Surrogate-model predictions for real and hypothetical materials (not first-principles results):

When Ba2BiHfO6 (I4/m) is calculated with ML-r2SCAN+U (remark: without LO-TO splitting), the maximum zone-center phonon frequency (no LO-TO splitting) is 695 cm^-1. When Ag3Au8In (P2/m) is calculated with ML-r2SCAN meta-GGA (remark: without LO-TO splitting), the maximum zone-center phonon frequency (no LO-TO splitting) is 169 cm^-1. When CuGa3P2Se2 (P-4m2) is calculated with ML-r2SCAN+rVV10 (remark: without LO-TO splitting), the maximum zone-center phonon frequency (no LO-TO splitting) is 373 cm^-1. When Br2Ca2O (Pnma) is calculated with ML-r2SCAN+U (remark: without LO-TO splitting), the maximum zone-center phonon frequency (no LO-TO splitting) is 535 cm^-1.